Surrogate-model predictions

Formula; Symmetry; Case; Theory; Result
silicon; -; Sb on Si's site next to Zn on Si's site; surrogate HSE06; energy gain upon Sb_Si(+1) + Zn_Si(-1) → Sb_Si–Zn_Si(0) 0.87 eV
ZrSiO4; I41/amd; complex of Ag replacing a Zr atom and a Zr vacancy; ML-HSE06; fixed-charge binding energy (q = -2) 0.97 eV
BN; F-43m; complex of one Li atom in place of a host B atom and the Ti_B substitutional defect at nearest-neighbour separation; ML-HSE06; pair binding energy at total charge +1 1.09 eV
wurtzite GaN; -; Lu on Ga's site next to interstitial N; estimated HSE06; binding energy associated with Lu_Ga(0) + N_i(-1) → Lu_Ga–N_i(-1) 0.59 eV
monoclinic HfO2; -; nearest-neighbor pair of Zr substituting for Hf and As at a Hf site; ML-predicted HSE06; binding energy (positive if they attract) (Fermi level at mid-gap) 0.04 eV
HfZrO4; Pc; F_O-Mn_i complex, an ordered alloy; surrogate HSE06; reaction energy gain for F_O(-1) + Mn_i(-2) → F_O–Mn_i(-3) 0.69 eV
rutile SnO2; P42/mnm; nearest-neighbor pair of a Nb_Sn substitution and substitutional Be on the Sn sublattice; surrogate HSE06; energy released by the reaction Be_Sn(0) + Nb_Sn(+1) → Be_Sn–Nb_Sn(+1) 0.52 eV
α-quartz SiO2; P3221; C on O's site next to Sc on Si's site; ML-predicted HSE06; energy released by the reaction C_O(-2) + Sc_Si(-1) → C_O–Sc_Si(-3) -1.32 eV